These calculated values have been blurred a little, so none is exact

Within approximate DFT-r2SCAN, diffusion of interstitial Mn in diamond-cubic C (neutral charge state, unpaired electrons: 1) (remark: If the spin changes on the way, to 3 unpaired electrons, the barrier in r2SCAN could be as low as 1.38 eV; If the spin changes on the way, to 3 unpaired electrons, the barrier in HSE06 could be as low as 0.82 eV) is found to have a migration barrier in all three dimensions of 1.75 eV.
P substituting for Si paired with F substituting for C in 4H-SiC (P6$_{3}$mc, no. 186) was studied in approximate DFT-HSE06, where its complex binding energy (energy released on pairing) for (F$_{\mathrm{C}}$–P$_{\mathrm{Si}}$)$^{3+}$ from F$_{\mathrm{C}}^{2+}$ + P$_{\mathrm{Si}}^{1+}$ equals -0.44 eV.